Machine-learned estimates follow: all values approximate what the named method would give, and none is a calculation or measurement. Some random noise has been added.

For reference, the surrogate HSE06 incremental interstitial binding energy for an interstitial titanium atom bound to a single P2V defect in silicon (remark: all defects neutral) is 2.9 eV.
Next is the interface between Ta(110) and MgO(001) (rock salt type) containing 5.7e14 chromium atoms per square centimetre (remark: this method failed a lab check: a work of adhesion's change between two substrates), where surrogate r2SCAN+rVV10 puts the relaxed separation work (lower of the values for leaving the impurity on the film or on the substrate) at 1.5 J m⁻².
As for the Mn_{Si}-In_{Ge} complex in zinc-blende SiGe (atomically ordered alloy), the binding energy of the complex (neutral pair from neutral constituents, > 0 is attractive) with surrogate HSE06 comes out at about 0.1 eV.
The complex binding energy for neutral pair from neutral constituents (> 0 is attractive) that surrogate HSE06 assigns to Li_{Ge}-W_{i} in zinc-blende Si0.5Ge0.5 (F-43m, #216, atomically ordered alloy) is 2.2 eV.
Within surrogate HSE06, the binding energy of the complex (neutral defects, positive if bound) for Sc-site Nb next to Sc-site Hf (Nb_Sc–Hf_Sc) in cubic Sc2O3 (Ia-3) comes to -0.15 eV.
Next is interstitial Ag next to interstitial Au in beta-Si3N4 (P63/m), where surrogate HSE06 puts the binding energy of the complex for neutral defects (energy released on pairing) at 2.9 eV.
As for TiAl(101) on Ti-terminated Ti5Si3(10-11) (Mn5Si3 type) with hydrogen at a dose of 6.6e14 cm^-2 where the two meet (remark: not checked against measurements), the film-substrate work of separation (including relaxation, with the impurity remaining on the surface where it is more stable) with surrogate r²SCAN comes out at about 2.5 J m⁻².
The table lists the surrogate HSE06 E_bind (neutral defects, positive = bound) for Li on B's site next to interstitial Ta in BN (F-43m) as 9.38 eV.
